Estimates, from a fitted model

For each compound: ML-estimated point of fusion [K]; ML-estimated Debye temperature θ_D [kelvins]; ML-estimated shear modulus [GPa]; ML-estimated highest zone-centre phonon frequency [cm⁻¹]
Na3Tl 566 152 5.8 167
Nd0.99Ba3.01Bi3 1541 149 17.9 142
CsLi3FeI3Cl4 667 157 7.5 358
PtS3 1034 254 29.0 421
Ni3W 1746 398 106 274
hexagonal Ru7Ti2 (P63/mmc, #194) 2140 415 116 239
MnZn2 1155 344 46.0 237
LiAlI4 585 125 6.0 387
BiS6Tl9 761 117 10.3 269
PbRh2 1357 213 47.3 214
Ca3I5 1063 143 8.4 190
N12Ta6Te 1936 419 97 930
tetragonal Ce2O2W (I4/mmm, #139) 2283 289 57 401
Br4MoS 475 129 6.2 457
BaTa2N4 (Cmcm) 1967 378 92 810
Ta0.5Nb0.5C0.94 3789 661 208 627
HfIr 3069 233 59 135
AlNiP 1461 500 71 403
AgZn5 767 287 35.6 201
IrNi3 1759 395 97 260
Br6CeLi3 810 191 11.1 276
Sc11Fe4 1278 326 30.8 257
NiO12Rb2Si5 1487 421 29.8 1197
CeNi4Sn 1468 301 48.6 271